# Properties predicted by machine learning for materials that may not exist (not simulated directly)

* CoSr2BaTe4 (Ama2), at 300 K: ML-DFT-r2SCAN lattice thermal conductivity κ_l in the absence of isotopic disorder 0.97 W m-1 K-1
* Y6Ge3S14 (P3), at 300 K: ML-DFT-r2SCAN lattice thermal conductivity κ_l in the absence of isotopic disorder 1.06 W m-1 K-1